Sr(SCN)2(10-1) (C2/c, No. 15) by ML-r2SCAN -> VBM depth below vacuum 6.77 eV